{"formula": "orthorhombic Sr3SeO6", "sg": "Pmn21, no. 31", "xc": "ML-DFT (r2SCAN)", "zero point energy [meV/atom]": 60}
{"formula": "triclinic NiGeSi2O7", "sg": "P1, no. 1", "xc": "ML-r2SCAN+U", "zero point energy [meV/atom]": 92}
{"formula": "rhombohedral BaSrTeS", "sg": "R3m, no. 160", "xc": "ML-r2SCAN+rVV10", "zero point energy [meV/atom]": 21}
{"formula": "monoclinic Y(SeO3)Cl", "sg": "P21/c, no. 14", "xc": "ML-DFT (r2SCAN)", "zero point energy [meV/atom]": 58}
{"formula": "orthorhombic MgSiSbP", "sg": "I212121, no. 24", "xc": "ML-DFT (r2SCAN)", "zero point energy [meV/atom]": 44}
{"formula": "hexagonal Sc8Br", "sg": "P-62m, no. 189", "xc": "ML-DFT (r2SCAN)", "zero point energy [meV/atom]": 31}
{"formula": "triclinic CsC10N4F4S4Cl2", "sg": "P-1, no. 2", "xc": "ML-r2SCAN+rVV10", "zero point energy [meV/atom]": 104}
{"formula": "Y2GaCu7Pd2", "sg": "Fm-3m", "xc": "ML-DFT (r2SCAN)", "zero point energy [meV/atom]": 27}
{"formula": "tetragonal RbY(SeO4)2", "sg": "I-4, no. 82", "xc": "ML-DFT (r2SCAN)", "zero point energy [meV/atom]": 71}
{"formula": "tetragonal FeMg3", "sg": "I4/mmm, no. 139", "xc": "ML-DFT (r2SCAN)", "zero point energy [meV/atom]": 39}
{"formula": "tetragonal CuIr2O4", "sg": "I41/amd, no. 141", "xc": "ML-DFT (r2SCAN)", "zero point energy [meV/atom]": 66}
{"formula": "GdRhSe3", "sg": "Pnma", "xc": "ML-DFT (r2SCAN)", "zero point energy [meV/atom]": 28}
{"formula": "hexagonal Hf5Bi3", "sg": "P63/mcm, no. 193", "xc": "ML-DFT (r2SCAN)", "zero point energy [meV/atom]": 19}
{"formula": "monoclinic Pb3V2O8", "sg": "C2, no. 5", "xc": "ML-DFT (r2SCAN)", "zero point energy [meV/atom]": 59}
{"formula": "Ba2YO3I", "sg": "P4/nmm", "xc": "ML-DFT (r2SCAN)", "zero point energy [meV/atom]": 38}
{"formula": "orthorhombic Bi(SeO3)Cl", "sg": "Pnma, no. 62", "xc": "ML-DFT (r2SCAN)", "zero point energy [meV/atom]": 52}
{"formula": "HfO(SO4)", "sg": "C2/c", "xc": "ML-DFT (r2SCAN)", "zero point energy [meV/atom]": 90}
{"formula": "HgCo2O4", "sg": "Fd-3m", "xc": "ML-DFT (r2SCAN)", "zero point energy [meV/atom]": 75}
{"formula": "tetragonal BaMgTi2N4", "sg": "P4mm, no. 99", "xc": "ML-DFT (r2SCAN)", "zero point energy [meV/atom]": 68}
{"formula": "Na3CrO4F", "sg": "P-43m", "xc": "ML-DFT (r2SCAN)", "zero point energy [meV/atom]": 61}
{"formula": "BeSe", "sg": "R3m", "xc": "ML-DFT (r2SCAN)", "zero point energy [meV/atom]": 61}
{"formula": "FeGeO2", "sg": "Pna21", "xc": "ML-DFT (r2SCAN)", "zero point energy [meV/atom]": 55}
{"formula": "cubic MoPt3", "sg": "Pm-3m, no. 221", "xc": "ML-DFT (r2SCAN)", "zero point energy [meV/atom]": 24}
{"formula": "trigonal RbLa3EuSe3Cl6", "sg": "P3, no. 143", "xc": "ML-r2SCAN+rVV10", "zero point energy [meV/atom]": 24}